According to ML-r²SCAN, a (201̄)-oriented surface of ScInSe₃ (C2/m) has an ionization potential (IP) of 5.99 eV. At the ML-r2SCAN+rVV10 level, a (21̄1̄3)-oriented surface of RaZrF₆ (R3̄) shows an ionization potential (IP) of 9.40 eV. At the ML-r2SCAN+rVV10 level, a (100)-oriented surface of W₅O₁₂F₆ (P1) shows an ionization potential (IP) of 8.98 eV. According to ML-r2SCAN+rVV10, the (0001) surface of BaCa2MgGe2O8 (P-3) has an ionization potential (IP) of 5.91 eV. According to ML-r2SCAN+rVV10, a (112̄3)-oriented surface of KCdScCl₆ (P3̄1c) has an ionization potential (IP) of 7.58 eV. According to ML-r²SCAN, a (100)-oriented surface of Dy₄B₆O₁₅ (C2/c) (remark: 4f levels left out) has an ionization potential (IP) of 6.38 eV. At the ML-r2SCAN+U+rVV10 level, a (102)-oriented surface of ScTaNiO₅ (P2₁/c) shows an ionization potential (IP) of 6.56 eV. At the ML-r²SCAN level, a (112̄)-oriented surface of Ta₃N₅ (tantalum(V) nitride) (P2₁/c) shows an ionization potential (IP) of 5.83 eV.